Task: estimate the ML-r2SCAN+rVV10 result for the 1L-α-In2Se3 (tetrahedral In down)/Ca2N interface.
Answer: unrelaxed work of separation W_sep 3.06 J m-2

Task: estimate the ML-r2SCAN+rVV10 result for the 1L-α-In2Se3 (octahedral In down)/Cd(10-10) interface.
Answer: unrelaxed work of separation W_sep 0.52 J m-2

Q: What does ML-r2SCAN+rVV10 give for the 1L-Sb2Te3/Hf(0001) interface?
A: The unrelaxed work of separation W_sep is 3.56 J m-2.

Q: What does ML-r2SCAN+rVV10 give for the 1L-PtSe2/Td-WTe2 interface?
A: The unrelaxed work of separation W_sep is 0.27 J m-2.